At the ML-r²SCAN+rVV10 level, P21/m MoTe2(001) on F-43m ZnS(110) (remark: this method failed a lab check) shows a work of separation per unit area of 0.3 J m-2.

At the ML-r²SCAN+rVV10 level, a Ti2AlN(0001) (P63/mmc)/LaYO3(110) (Pnma) junction (remark: this method failed a lab check) shows a work of separation per unit area of 2.1 J m-2.